Estimated by a model fitted to DFT

Within surrogate r2SCAN+rVV10, hexagonal Zr(10-11) with a Fe2P-type Pd₂Si(11-21) overlayer is found to have a work of separation of 3.8 J/m².

Within surrogate r2SCAN+rVV10, monoclinic ScAl₃N₄(010) [wurtzite (11-20)] with a monoclinic AlGa₃N₄(010) [wurtzite (11-20)] overlayer is found to have a work of separation of 4.41 J/m².